an Er1 Ge1 Ni1(1 0 0) slab [Pnma, orthorhombic] was studied in an ML model of the study of adsorption in HSE06+D4 (starting from r2SCAN+rVV10's structures), where its S* adsorption energy ΔE_ads (hybrid DFT, HSE06+D4) equals -3.1 eV.